Estimates from a network trained on simulations for known or invented materials.

Hf (space group P63/mmc, #194), dilute Cr impurity | ML-r2SCAN | heat of solution from its element: 0.8 eV